ML estimates for materials that may not exist:

[ML-DFT-r2SCAN] Ca₃YIn₂ [Pmc2₁], (100)-oriented surface: vacuum work function = 2.8 eV
[ML-DFT-r2SCAN] Mo₂NiPd₈ [C2/m], (001)-oriented surface: vacuum work function = 4.8 eV
[ML-DFT-r2SCAN] Mo2Ir [Cmcm], (001) surface: vacuum work function = 4.8 eV
[ML-r2SCAN+rVV10] SiSe₃ [Cmcm], (111)-oriented surface: vacuum work function = 5.2 eV